Neural-network predictions for materials that may not exist (not calculations):

With ML-r²SCAN, we obtain for Pt in dilute solid solution in copper (Cu) a heat of solution from its element of -0.59 eV.

With ML-r²SCAN, we obtain for Zn in dilute solid solution in iridium (Ir) [Fm-3m, #225] a heat of solution from its element of -0.20 eV.

Calculations on Zr in dilute solid solution in A15 wolfram with ML-r²SCAN yield a heat of solution from its element of 0.54 eV.

With ML-r²SCAN, we obtain for Pd in dilute solid solution in alpha-elemental tantalum a heat of solution from its element of -0.74 eV.

Calculations on a dilute Ag solute in Ti [R-3m] with ML-r²SCAN+rVV10 yield a heat of solution from its element of 0.45 eV.

Calculations on a dilute S solute in Al [Fm-3m] with ML-r²SCAN yield a heat of solution from its element of 0.82 eV.